Calculated results with some random noise added

| Crystal | Case | Theory | Remark | Result |
|---|---|---|---|---|
| HfO2 | Fe(i) in the +3 charge state, polar orthorhombic, unpaired electrons: 1 | approximate r2SCAN | If the spin changes on the way, to 5 unpaired electrons, the barrier in r2SCAN could be as low as 2.20 eV; If the spin changes on the way, to 5 unpaired electrons, the barrier in HSE06 could be as low as 2.04 eV; If the spin changes on the way, to 3 unpaired electrons, the barrier in r2SCAN in the smaller cell could be as low as 2.30 eV | energy barrier for diffusion (excluding formation) (along [0 0 1]) 3.35 eV |
| 4H-SiC | Cl-for-C substitution complexed with a vanadium-for-Si substitution | approximate HSE06 | - | ε(0/+1) − E$_v$ 2.05 eV |
| silicon | V_Si-Li_i pair | approximate HSE06 | the atom fills the vacancy | (-1/-2) level measured from the valence band maximum 1.12 eV |
| alpha-quartz SiO2 | Hf_Si substitutional defect in the first coordination shell of a single S atom replacing O | approximate HSE06 | - | ε(+1/0) − E_V 2.34 eV |
| alpha-Al2O3 | Ga on the Al site beside a C_O substitution | approximate HSE06 | - | fixed-charge binding energy for C_O(0) + Ga_Al(0) → C_O–Ga_Al(0) 0.1 eV |